According to ML-r2SCAN with HSE06 band edges, the Co_Sn defect in tetragonal Sn₂PdRuNb₂ [I-42d] (in the growth environment that most promotes this defect) (remark: further charges may be stable) has an E_f(q = 0, E_F = E_VBM) of 3.29 eV.

At the ML-r2SCAN with HSE06 band edges level, the Bᵢ defect in monoclinic SrB₂S₄ [Cc] (in the growth environment that most promotes this defect) (remark: further charges may be stable) shows an E_f(q = 0, E_F = E_VBM) of 3.15 eV.

According to ML-r2SCAN+rVV10 with HSE06 band edges, interstitial Cl in Cs2TlErCl6 [C2/m] (in the growth that favours it most) (remark: further charges may be stable) has an E_f(q = 0, E_F = E_VBM) of 1.36 eV.

According to ML-r2SCAN with HSE06 band edges, the O_S defect in orthorhombic Cu₄Bi₄S₉ [Pnma] (in the growth environment that most promotes this defect) (remark: further charges may be stable) has an E_f(q = 0, E_F = E_VBM) of 0.67 eV.

At the ML-r2SCAN+rVV10 with HSE06 band edges level, the Cl_S defect in orthorhombic Bi₂S₃ [Pnma] (in the growth environment that most promotes this defect) (remark: further charges may be stable) shows an E_f(q = 0, E_F = E_VBM) of 0.66 eV.

According to ML-r2SCAN with HSE06 band edges, the Al_Hf defect in monoclinic Hf₂BaO₅ [C2/m] (in the growth environment that most promotes this defect) (remark: further charges may be stable) has an E_f(q = 0, E_F = E_VBM) of 1.61 eV.

According to ML-r2SCAN with HSE06 band edges, the Cr_Mg defect in tetragonal CdMgS₂ [P-4m2] (in the growth environment that most promotes this defect) (remark: further charges may be stable) has an E_f(q = 0, E_F = E_VBM) of 0.94 eV.

According to ML-r2SCAN with HSE06 band edges, the O_S defect in monoclinic CuYTeS [P2₁/c] (in the growth environment that most promotes this defect) (remark: further charges may be stable) has an E_f(q = 0, E_F = E_VBM) of 1.44 eV.